* CaMgAlPN4 (space group C2/c): ML-r2SCAN meta-GGA high-frequency dielectric constant 4.40
* C11H7N5 (space group Cc): ML-r2SCAN meta-GGA ε_elec from r2SCAN 3.04